Machine-learning estimates, not calculations

With surrogate r2SCAN+rVV10, we obtain for tetragonal TiAl(110) covered by cubic Fe₃O₄(110) an ideal work of separation (W_sep) of 2.94 J m-2.

Calculations on cubic ZrRu(100) covered by tetragonal Pd₄Se(001) with surrogate r2SCAN+rVV10 yield an ideal work of separation (W_sep) of 5.04 J m-2.

Calculations on Fm-3m Co2MnSi(211) on I4/mmm TiAl3(001) with surrogate r2SCAN+rVV10 yield an ideal work of separation (W_sep) of 4.04 J m-2.

Calculations on CaCu5-type YCo₅(0001) covered by cubic ScPt₃(111) with surrogate r2SCAN+rVV10 yield an ideal work of separation (W_sep) of 4.01 J m-2.

With surrogate r2SCAN+rVV10, we obtain for rock-salt NdSb(100) covered by fcc Pt(100) an ideal work of separation (W_sep) of 3.19 J m-2.

With surrogate r2SCAN+rVV10, we obtain for cubic KBr(100) covered by trirutile MgSb₂O₆(001) an ideal work of separation (W_sep) of 0.86 J m-2.

With surrogate r2SCAN+rVV10, we obtain for anti-bixbyite Mg₃P₂(110) covered by tetragonal ZrAl₃(101) (remark: this method failed a lab check: work of separation) an ideal work of separation (W_sep) of 1.55 J m-2.

Calculations on orthorhombic Si₂N₂O(100) covered by Ruddlesden-Popper Ca₃Ti₂O₇(110) with surrogate r2SCAN+rVV10 yield an ideal work of separation (W_sep) of 2.8 J m-2.

Calculations on hexagonal ScB₂(112̄0) covered by bcc Ta(100) with surrogate r2SCAN+rVV10 yield an ideal work of separation (W_sep) of 4.13 J m-2.

With surrogate r2SCAN+rVV10, we obtain for tetragonal LaOBr(001) covered by orthorhombic ThS₂(100) an ideal work of separation (W_sep) of 0.23 J m-2.

Calculations on orthorhombic Mo₂C(010) covered by hexagonal Ti(101̄0) with surrogate r2SCAN+rVV10 yield an ideal work of separation (W_sep) of 5.39 J m-2.

With surrogate r2SCAN+rVV10, we obtain for Fm-3m K2Te(111) on Pnna SnWO4(010) an ideal work of separation (W_sep) of 0.69 J m-2.

Calculations on I41/amd Zr9S2(001) on Fm-3m ThSe(100) with surrogate r2SCAN+rVV10 yield an ideal work of separation (W_sep) of 1.86 J m-2.

With surrogate r2SCAN+rVV10, we obtain for monoclinic Al₂O₃(100) covered by tetragonal AgIn₅Se₈(001) an ideal work of separation (W_sep) of 0.32 J m-2.

Calculations on cubic ZrIr₃(100) covered by tetragonal Sn(100) with surrogate r2SCAN+rVV10 yield an ideal work of separation (W_sep) of 3.92 J m-2.

With surrogate r2SCAN+rVV10, we obtain for P4/mmm FePt(101) on Fm-3m ScSb(100) an ideal work of separation (W_sep) of 2.19 J m-2.

Calculations on orthorhombic BiF₃(010) covered by orthorhombic IrGe(101) with surrogate r2SCAN+rVV10 (remark: this method failed a lab check: work of separation) yield an ideal work of separation (W_sep) of 0.38 J m-2.

With surrogate r2SCAN+rVV10, we obtain for cubic ScNiBi(100) covered by hexagonal YCuO₂(112̄2) an ideal work of separation (W_sep) of 1.53 J m-2.

With surrogate r2SCAN+rVV10, we obtain for orthorhombic Si₂N₂O(110) covered by trigonal Ti₃O(101̄0) (remark: this method failed a lab check: work of separation) an ideal work of separation (W_sep) of 3.32 J m-2.

Calculations on orthorhombic Ta₅B₆(111) covered by trigonal Ta₂C(011̄1) with surrogate r2SCAN+rVV10 yield an ideal work of separation (W_sep) of 4.01 J m-2.

With surrogate r2SCAN+rVV10, we obtain for cubic Pd₃Sn(111) covered by cubic Ir(111) an ideal work of separation (W_sep) of 3.66 J m-2.

With surrogate r2SCAN+rVV10, we obtain for rock-salt NaI(100) covered by cubic CaS(100) an ideal work of separation (W_sep) of 0.25 J m-2.

With surrogate r2SCAN+rVV10, we obtain for 1T'-MoTe₂(001) covered by tetragonal Fe₂B(101) an ideal work of separation (W_sep) of 1.15 J m-2.

Calculations on tetragonal TlInSe₂(110) covered by body-centered tetragonal In(101) with surrogate r2SCAN+rVV10 (remark: this method failed a lab check: work of separation) yield an ideal work of separation (W_sep) of 0.65 J m-2.